Estimates, from a fitted model

Columns: ML-estimated fundamental gap [eV]; ML-estimated thermal conductivity λ [W m⁻¹ K⁻¹]; ML-estimated Young's modulus [GPa]
CoCa₄SbO₈: 2.20 1.96 164
Tl₀.₃In₀.₇Se: 1.23 0.71 37.3
Li2CdSiSe4: 2.82 1.66 41.1
K₂Hg₁.₈₈Sr₀.₁₂O₃: 2.72 1.26 33.1
CuGa₀.₉In₀.₁Te₂: 1.26 4.53 63
NbGaAg8S8: 1.63 0.289 35.6
PbFeSrSe₄: 0.77 0.90 37.8
LiNbBi0.0068Y0.0008O3: 3.79 4.22 160
Al₂InSe₄: 2.58 1.04 42.3
Bi₃KP₂S₁₀: 1.78 0.73 35.5
Nb2FeO5.8Te0.2: 1.45 2.18 158
CsPr0.98Ce0.02S2: 3.45 1.35 60
Be₁.₉₆Pt₀.₀₄SiO₄: 6.74 18.4 263
K₂P₃O₈: 7.06 1.81 41.9
Al₀.₀₅In₀.₉₅HO₂: 3.83 4.32 139
BiSmS₂O₉: 4.19 1.39 86